Compound; Symmetry; Method; Remark; Estimated band gap [eV]
Tl2CaMnBr6; P21; ML-r2SCAN+U+rVV10; -; 3.82
Cs4As2IBr2Cl9; I-4m2; ML-r2SCAN meta-GGA; -; 0.84
Zr24SbO47; P1; ML-r2SCAN meta-GGA; -; 1.14
CuNdS2; P2_1/c; ML-r2SCAN+rVV10; 4f levels left out; 1.37
GaB3O6; Cmc2_1; ML-r2SCAN+U; -; 5.37
Ac4IrAlSeI; P4/mmm; ML-r2SCAN meta-GGA; -; 0.00
Ti2FeSbTe6; P4/mmm; ML-r2SCAN+rVV10; -; 0.00
IrNdBa2O6; Fm-3m; ML-r2SCAN+D4; 4f levels left out; 0.00
Er4Ga14Ag9PdPt7; Pmmm; ML-r2SCAN meta-GGA; 4f levels left out; 0.00
W4V9Al2Ca3C14; P6_3/mmc; ML-r2SCAN meta-GGA; -; 0.00
Mg8Sb; I4/mmm; ML-r2SCAN meta-GGA; -; 0.00
MnIr72Ge23; P1; ML-r2SCAN meta-GGA; -; 0.00